Throughout this document, values are a machine-learned model's estimates of what the named functional would produce, not calculations or measurements. Some random noise has been added.

Estimated r2SCAN predicts the relaxed work of separation (impurity left on the energetically preferred surface) for In(101) in contact with Mo-ended Mo2B(001) (CuAl2 structure) across an interface containing 2.2e14 atoms/cm² of O (remark: not checked against measurements) to be about 2.0 J/m2.
We report the estimated r2SCAN work of separation after relaxation for Cr(110) deposited over 2/3 ML of Si on YOF(0001) (rhombohedral oxyfluoride structure) (remark: not checked against measurements) as 0.23 J/m2.
[estimated r2SCAN] The relaxed work of separation for W(110)/HfN(110) (rock salt structure) with 8.1e14 C atoms per square centimetre between film and substrate (remark: not checked against measurements) is about 3.7 J/m².
Note that the estimated r2SCAN relaxed separation work for the Au(111)/scheelite-type SrMoO4(001) boundary decorated with 13.8 Ti atoms per square nanometre (remark: not checked against measurements) is 3.1 J/m2.
Within the estimated r2SCAN approximation, the film-substrate work of separation (including relaxation, with the impurity remaining on the surface where it is more stable) for the NiAl(110)/MoSi2(001) (molybdenum disilicide structure) junction incorporating 4.9 atoms/nm² of F (remark: not checked against measurements) takes the value 0.81 J/m2.
Modelling Au(001) bonded to Ru-ended RuSi(111) (caesium chloride structure) with B at 0.18 monolayer coverage in between (remark: this method has passed no lab check, and failed one on pairs that react) with estimated r2SCAN+rVV10, one finds that the relaxed work of separation is about 2.81 J/m2.
The short answer is that the estimated r2SCAN+rVV10 work of adhesion (energy per area to part the interface into relaxed surfaces, leaving the impurity where the energy is lower) for a film of Ag(111) on baddeleyite-type ZrO2(-111) with Cl at a coverage of 0.56 ML at the interface (remark: this method failed a lab check: a work of adhesion's change between two substrates) is 0.7 J/m².
With exchange and correlation described by estimated r2SCAN, the relaxed work of separation (cost per unit area of detaching the film, with the impurity on the more favourable face) for the Rh(001)-on-bixbyite-type Sc2O3(110) interface carrying 13.2 H atoms per square nanometre (remark: not checked against measurements) is 0.74 J/m2.
The estimated r2SCAN number for the relaxed separation energy per unit area of an interface holding 4.8e14 O atoms per square centimetre between NiAl(110) and Ti2N(110) (anti-rutile structure) (remark: not checked against measurements) is 1.2 J/m2.
Estimated relaxed work of separation (impurity left on the energetically preferred surface) for Sb(0001)/ZnO(10-10) (wurtzite structure) with an amount of Cl equivalent to 1.67 ML between film and substrate (remark: this method failed a lab check: a work of adhesion's change between two substrates) (estimated r2SCAN+rVV10): about 0.46 J/m².
Using estimated r2SCAN+rVV10, we find that the interfacial work of separation for Ce(001) on anti-CdI2-type Ta2C(01-12) with F at a dose of 4.4e14 cm^-2 trapped beneath the film (remark: this method has passed no lab check, and failed one on pairs that react) is 2.9 J/m2.
Next is a layer of RuAl(110) on a substrate of CaF2(110) (fluorite structure) with 3.6 F atoms per square nanometre sandwiched between them (remark: not checked against measurements), where estimated r2SCAN puts the relaxed separation work at 0.5 J/m2.
